Surrogate-model predictions

At the estimated HSE level, a complex of Cl incorporated on the O sublattice and P incorporated on the O sublattice in θ-Al2O3 shows a complex binding energy for neutral pair from neutral constituents (> 0 is attractive) of 4.19 eV.
According to estimated HSE, a complex of Nb incorporated on the Si sublattice and Zr incorporated on the Si sublattice in alpha-quartz SiO2 has a complex binding energy for Nb(Si)^- + Zr(Si)^0 -> (Nb(Si)-Zr(Si))^- (> 0 is attractive) of 0.62 eV.